| Compound | Symmetry | System | Functional | Ionisation energy [eV] |
|---|---|---|---|---|
| ordered Hf0.5Zr0.5O2 | Pc | (001) face, from the bulk band edges | ML-DFT-HSE06 | 8.72 |
| C18H12CuN2O2 | P21/c | (100) face, from the bulk band edges | ML-DFT-r2SCAN | 4.81 |
| Ca9Mg8Cu6Si2As16 | Pmmn | (001) face, from the bulk band edges | ML-DFT-HSE06 | 3.43 |
| Ba2CuInS4 | P21/m | (001) face, from the bulk band edges | ML-DFT-r2SCAN | 3.88 |
| Ag2Cr2PS6 | C2/m | (20-3) face, from the bulk band edges | ML-DFT-r2SCAN | 5.77 |
| InCrF6 | C2/m | (101) face, from the bulk band edges | ML-r²SCAN+U | 8.61 |
| MgGaSbTe | R3m | (11-23) face, from the bulk band edges | ML-r²SCAN+rVV10 | 5.00 |
| Ba3ZnCd6Cu2S12 | I-42m | (110) surface, from the bulk band edges | ML-DFT-r2SCAN | 5.06 |
| diyttrium triselenide (Y2Se3) | C2/c | (010) face, from the bulk band edges | ML-DFT-HSE06 | 5.61 |
| Zn4Cd2Te4SeS | P21/m | (001) face, from the bulk band edges | ML-DFT-r2SCAN | 5.44 |
| MnCsO4 | Cmcm | (110) face, from the bulk band edges | ML-DFT-HSE06 | 7.75 |
| K4NaTl3I8 | Pnma | (101) face, from the bulk band edges | ML-r²SCAN+rVV10 | 5.58 |